Surrogate-model predictions

rutile (TiO2), nearest-neighbor pair of interstitial H and Na substituting for Ti / ML-estimated HSE06 / complex binding energy for total charge -2 0.25 eV
InGaZnO4 (space group P2/m), Mg-on-Ga substitution and the F-on-O substitution on neighbouring sites, an ordered alloy / surrogate HSE06 / binding energy associated with F_O(+1) + Mg_Ga(0) → F_O–Mg_Ga(+1) 0.34 eV
β-Ga2O3 (space group C2/m), extra F atom between lattice sites with a single Li interstitial as its nearest neighbour / ML-estimated HSE06 (remark: shallow levels aren't counted) / thermodynamic charge transition level (+1/0) from the valence band 0.85 eV
monoclinic ZrO2, complex of a single C atom replacing Zr and interstitial Mn at nearest-neighbour separation / ML-predicted HSE06 (remark: shallow levels aren't counted) / position of the +3/+2 level above the VBM 2.12 eV
rock-salt TiC, Cr substituting Ti and migrating via a Ti vacancy / estimated r2SCAN / kinetic barrier to long-range diffusion 5.21 eV
α-Al₂O₃, complex formed by sulfur replacing oxygen and a vanadium interstitial / ML-estimated HSE06 (remark: shallow levels aren't counted) / (2+/+) CTL below the CBM 3.95 eV
C-type Sc2O3, first-neighbour pair formed by the F-on-O substitution and an extra Cu atom between lattice sites / surrogate HSE06 / binding energy of the -2 complex 0.96 eV
rhombohedral LaAlO3 (space group R-3c), complex of Nb on the La site and a missing La atom / ML-predicted HSE06 / defect-pair binding energy for Nb_La(+2) + v_La(-1) → Nb_La–v_La(+1) 0.82 eV